According to ML-DFT (r2SCAN), Ag2PdIrSc4 [P2/m, No. 10] has an incompressibility of 108 GPa. At the ML-DFT (r2SCAN) level, Ti4SN3 [P63/mmc, No. 194] shows an incompressibility of 243 GPa. At the ML-r2SCAN+D4 level, Hg3I2 [Fdd2] shows an incompressibility of 13 GPa. At the ML-r2SCAN+rVV10 level, Pb3SnGe4Te8 [R3m] shows an incompressibility of 39 GPa.